Estimates, from a fitted model

Columns: ML-estimated enthalpy of formation ΔH_f [eV atom⁻¹]; ML-estimated thermal conductivity k [W/mK]; ML-estimated compression modulus [GPa]; ML-estimated Debye temperature [kelvins]
AsPd is -0.40, 19.2, 120, 240
Ir3O4 is -0.65, 19.5, 270, 349
Zr2PS3 is -1.65, 4.08, 90, 348
Ba3GdCrO6 is -3.06, 1.44, 110, 340
Rb2ErB2H11 is -0.42, 1.44, 19, 262
RhSn3 is -0.36, 11.0, 100, 257
Sr0.94Ba0.06O is -3.05, 4.42, 90, 408
Zr3P (No. 82) is -0.98, 3.65, 130, 307